Estimates, from a fitted model

# ML-estimated formation enthalpy [eV/atom]
CuN16Sb11: 0.36
FOTb: -4.21
rhombohedral F4HgNa2 (R-3): -2.37
P-1 CuAsO5.5H3.96F0.04: -1.14
Zr0.5V0.5C0.87: -0.79
AsLi7Se6: -1.08
Li6Fe4I9Cl8: -1.18
Pm-3m GdMn3: -0.13